- Mg3O2S [Pmm2]: ML-r2SCAN+rVV10 predicted bandgap energy 3.2 eV